At the ML-r²SCAN+rVV10 level, I-42m Cu2CdSiTe4(001) on P4/nmm LaOF(100), fit 2 (remark: this method failed a lab check) shows a work of separation per unit area of 0.65 J m-2.